Machine-learning estimates, not calculations

formula; functional; remark; work of separation [J/m²]
monoclinic Sr2Ru3O10(100) on rhombohedral SbI3(0001); ML-estimated r2SCAN+rVV10; this method failed a lab check: work of separation; 0.3
C40 TaGe2(10-10) on cubic LaSb(100); ML-estimated r2SCAN+rVV10; -; 1.6
film of Li(110) on corundum-structured In2O3(01−12); ML-estimated r2SCAN+rVV10; this method failed a lab check: a work of adhesion's change between two substrates; 2.3
orthorhombic FeAl6(111) on 1T-PtTe2(0001); ML-estimated r2SCAN+rVV10; -; 0.9
cubic Sc3InN(100) on TiSi2(010) (Cmcm); ML-estimated r2SCAN+rVV10; -; 2.8
cubic CoSi2(110) on cubic Y2O3(110); ML-estimated r2SCAN+rVV10; this method failed a lab check: work of separation; 1.6
P4/mmm FeNi(101) on I4/mcm Cr5B3(112); ML-estimated r2SCAN+rVV10; -; 4.9
rhombohedral Ni3Se2(10-11) on tetragonal ZrO2(001); ML-estimated r2SCAN+rVV10; this method failed a lab check: work of separation; 0.5
tetragonal SrWO4(001) on cubic TlBr(110); ML-estimated r2SCAN+rVV10; -; 0.4
tetragonal Sn(110) on GaSe(0001) (P63/mmc); ML-estimated r2SCAN+rVV10; this method failed a lab check: work of separation; 0.3
bcc K(111) on rhombohedral Sb(0001); ML-estimated r2SCAN+rVV10; -; 0.7
rhombohedral Ti5Al2C3(0001) on rhombohedral InSe(0001); ML-estimated r2SCAN+rVV10; this method failed a lab check: work of separation; 2.4